ML estimates (not calculations).

ML-r2SCAN gives BaPu2F11 (space group Ibam, orthorhombic) a product of resistivity and mean free path of 235 ×10⁻¹⁶ Ω m².
ML-r2SCAN gives Ba3Co2 (space group P-3m1, trigonal) a product of resistivity and mean free path of 46.3 ×10⁻¹⁶ Ω m².
ML-r2SCAN predicts that Sr4Pt4Si (space group Cmcm, orthorhombic) has a product of resistivity and mean free path of 31.8 ×10⁻¹⁶ Ω m².
ML-r2SCAN gives ordered LaAl0.5Ga0.5Ni2P (space group P4/nmm, tetragonal) a product of resistivity and mean free path of 13.3 ×10⁻¹⁶ Ω m².
ML-r2SCAN predicts that SrIr2Zn3 (space group P6/mmm, hexagonal) has a product of resistivity and mean free path of 24.1 ×10⁻¹⁶ Ω m².
ML-r2SCAN gives BaPt3Si (space group P6/mmm, hexagonal) a product of resistivity and mean free path of 23.3 ×10⁻¹⁶ Ω m².
ML-r2SCAN gives Sc2HfFe (space group Cmcm, orthorhombic) a product of resistivity and mean free path of 25.6 ×10⁻¹⁶ Ω m².
ML-r2SCAN gives Ba2InMn (space group P4/mmm, tetragonal) a product of resistivity and mean free path of 28.5 ×10⁻¹⁶ Ω m².
ML-r2SCAN gives La2Ag2Zn (space group Immm, orthorhombic) a product of resistivity and mean free path of 15.6 ×10⁻¹⁶ Ω m².
ML-r2SCAN predicts that Na2Cu5Sn4 (space group R-3m) has a product of resistivity and mean free path of 19.5 ×10⁻¹⁶ Ω m².
ML-r2SCAN gives NiPt2Ge4 (space group C2/m) a product of resistivity and mean free path of 15.0 ×10⁻¹⁶ Ω m².
ML-r2SCAN gives Nb3V2Si3 (space group P63/mcm, hexagonal) a product of resistivity and mean free path of 22.5 ×10⁻¹⁶ Ω m².